crystal & space group & method & predicted electronic band gap [eV] \\
\hline
CuCo$_2$Se$_3$ & P2$_1$/m & ML-r²SCAN+rVV10 & 0.00 \\
O6PtZn & P-31c & ML-DFT (r2SCAN) & 0.30 \\
Zr$_2$ZnIn$_5$ & Pbam & ML-DFT (r2SCAN) & 0.00 \\
Ni$_4$Cu$_5$ & P-3m1 & ML-DFT (r2SCAN) & 0.00 \\
Ga$_{10}$Ge$_4$O$_3$ & I4/mmm & ML-DFT (r2SCAN) & 0.00 \\
SrMgGa2O5 & Pbam & ML-DFT (r2SCAN) & 3.52 \\
Li$_2$Y$_2$(PO$_4$)$_2$(SO$_4$) & Cc & ML-DFT (r2SCAN) & 6.08 \\
AlFeBN3 & P-3 & ML-r²SCAN+rVV10 & 0.72 \\